Throughout this document, values are a machine-learned model's estimates of what the named functional would produce, not calculations or measurements. Some random noise has been added.

The estimated r2SCAN meta-GGA result for the interface segregation energy of an interstitial copper atom where Na (bcc) meets Si (100) (remark: an idealized interface) is -1.24 eV.
Estimated r2SCAN meta-GGA interface segregation energy (lowest-energy interface site minus semiconductor bulk site) for one tungsten atom in an interstitial position at the interface that Si (111) forms with Rh2Si (remark: an idealized interface): -2.61 eV.
For substitutional bismuth placed at the ScGe-on-Si (100) interface (remark: an idealized interface), the segregation energy at the estimated r2SCAN meta-GGA level of theory is -1.0 eV.
Estimated r2SCAN meta-GGA | an extra tungsten atom between lattice sites at the ScAl3/SiGe (100) interface (remark: an idealized interface) | interfacial dopant segregation energy | about -1.1 eV
Density functional theory with estimated r2SCAN meta-GGA puts the interfacial dopant segregation energy for an extra lithium atom between lattice sites at the interface of Si (110) with an overlayer of HfN (remark: an idealized interface) at -0.97 eV.
The estimated r2SCAN meta-GGA functional places the segregation energy per atom (most stable interface position minus a position inside the semiconductor) for the W_i defect in the interfacial region of TiO2/Si (100) (remark: an idealized interface; a learned potential made the glass) at 0.1 eV.
Turning to the Cd/Si (111) interface with indium at a site normally held by Si (remark: an idealized interface), the estimated r2SCAN meta-GGA interface segregation energy (lowest-energy interface site minus semiconductor bulk site) amounts to about -1.4 eV.
With estimated r2SCAN meta-GGA, the minimum segregation energy (interface minus semiconductor interior, at the most favourable site) for substitutional zinc on the Ge site at the plane of contact between Gd5Si3 and Ge (111) (remark: an idealized interface) is about -0.3 eV.
